Predictions of a model fitted to DFT for known or invented materials (not simulated directly):

| Compound | Space group | Case | Method | Remark | Result |
|---|---|---|---|---|---|
| W with Ge in solid solution (550 K) | - | - | ML-DFT-r2SCAN | - | grain boundary segregation free energy -1.52 eV |
| amorphous HfSiO₄ with a W₃Co overlayer, interfacial oxygen 7 nm⁻² | - | - | ML-DFT-r2SCAN | a learned potential made the glass; this method failed a lab check | effective work function 4.86 eV |
| hexagonal LuScO₃ (lutetium scandium oxide) | P6₃/mmc | - | ML-DFT-r2SCAN | - | shear modulus G 80 GPa |
| hexagonal Ag₆BiPtO₈ | P6̄2m | (101̄0)-oriented surface | ML-DFT-r2SCAN | - | E_vac − EF 5.50 eV |
| monoclinic La₃AlO₆ | P2₁/c | (112̄)-oriented surface | ML-DFT-r2SCAN | - | γ_surf 0.96 J m-2 |
| cubic Sr₂CoTaO₆ | Fm3̄m | titanium substitutional on tantalum | ML-r²SCAN with HSE06 band edges | further charges may be stable | acceptor ionization energy (0/-1) 0.76 eV |
| orthorhombic ScRhS₃ | Pnma | Sc–Rh antisite pair, charge: 0 | ML-r²SCAN+rVV10 | - | energy required to interchange two atoms on nearby lattice sites 1.26 eV |
| orthorhombic Li₂MgBr₄ | Cmmm | (001)-oriented surface | ML-DFT-r2SCAN | - | γ_surf 0.16 J m-2 |
| orthorhombic Mn₃NiP₂ | Pmc2₁ | - | ML-PBEsol with spin–orbit coupling | - | electron-phonon resistivity at 300 K 145 μΩ·cm |
| Pb6CdTe7 | R-3 | - | ML-DFT-HSE06 | - | estimated electronic band gap 1.08 eV |
| triclinic ordered Rb₀.₅Li₀.₅Cd₂InSe₄ | P1̄ | - | ML-DFT-r2SCAN | - | isotope-pure κph at room temperature, averaged over directions (BTE, r2SCAN) 0.62 W/(m K) |
| tetragonal CaY₃Cu₃Ge₆Pd₈ | I4/mmm | - | ML-DFT-r2SCAN | - | formation energy per atom -0.72 eV/atom |
| monoclinic BaCa₂O₃ | C2/c | dysprosium substitutional on calcium, at the defect's most favorable μ limit | ML-r²SCAN with HSE06 band edges | further charges may be stable | formation energy with the Fermi level at midgap -1.42 eV |
| triclinic Li₂Ca₆Cr₂ON₈ | P1̄ | - | ML-DFT-r2SCAN | - | me* 2.60 m0 |
| C22H26F4I2N4O2 | P-1 | - | ML-r²SCAN+rVV10 | - | me* 6.2 m0 |
| Cu₃Au(111)/LiCl(001) | - | - | ML-r²SCAN+rVV10 | this method failed a lab check | work of separation 0.39 J m-2 |
| Cu–Sn–Si metallic glass (60 at.% Cu, 14 at.% Sn and 26 at.% Si) | - | - | ML-r²SCAN+rVV10 | a learned potential made the glass | density ρ 6.90 g/cm³ |
| cubic Be₂Mn₃O₈ | P4₃32 | (100)-oriented surface | ML-DFT-r2SCAN | - | IP 6.79 eV |
| 2L-HfTe₃ | - | - | ML-r²SCAN+rVV10 | this method failed a lab check | work of separation 0.381 J m-2 |
| RhZrTaO6 | R3m | - | ML-DFT-r2SCAN | - | hole effective mass mh* 4.0 m0 |
| monoclinic Ga₁₅TcON₁₅ | Cm | vacancy-mediated nitrogen self-diffusion, ion charge: 2, path: the easiest | ML-HSE06 on a learned potential's paths | - | migration energy 2.53 eV |
| rhombohedral SrIn₈Ge₅ | R3̄c | - | ML-DFT-r2SCAN | - | incompressibility 46.4 GPa |
| triclinic KBrCl₃ | P1 | - | ML-r²SCAN+rVV10 | - | hole effective mass mh* 4.0 m0 |
| ErSi/β-Ga₂O₃(001) contact | - | - | ML-DFT-r2SCAN | - | interfacial energy -3.49 J m-2 |
| tetragonal CoMoIr₃Pd₃ | I4/mmm | - | ML-DFT-r2SCAN | - | formation energy per atom -0.08 eV/atom |
| orthorhombic Y₂Cu₃Si | Pmm2 | (120)-oriented surface | ML-DFT-r2SCAN | - | E_vac − EF 3.54 eV |
| hexagonal Al₂SnTe | P6̄c2 | (101̄0)-oriented surface, from the bulk band edges | ML-r²SCAN+rVV10 | - | IP 4.79 eV |
| amorphous Al₂O₃ with an AgRe overlayer | - | - | ML-DFT-r2SCAN | a learned potential made the glass; this method failed a lab check | effective work function 4.04 eV |
| cubic CsPbF₃(110)/trigonal La₂O₂S(0001) heterointerface, fit 2 | - | - | ML-r²SCAN+rVV10 with HSE06 band edges | - | VBO (CsPbF₃ relative to La₂O₂S) 0.40 eV |
| In₀.₅₆₂₅Al₀.₀₆₂₅Ga₀.₃₇₅As/GaAs heterojunction, pseudomorphic on In₀.₂₅Ga₀.₇₅As(001) | - | - | ML-HSE06 with spin–orbit coupling | this method failed a lab check | CBO (GaAs relative to In₀.₅₆₂₅Al₀.₀₆₂₅Ga₀.₃₇₅As) 0.28 eV |
| I4/mmm In(101) on P4/mmm K2PtCl4(201) | - | - | ML-r²SCAN+rVV10 | this method failed a lab check | work of separation 0.26 J m-2 |
| tetragonal ordered CaZn₂Te₂.₆₂₅S₀.₃₇₅ | P4̄2₁c | - | an ML model of a calculation of effective masses (r²SCAN on HSE06's structure, without spin-orbit coupling) | - | average effective mass of holes 0.80 m0 |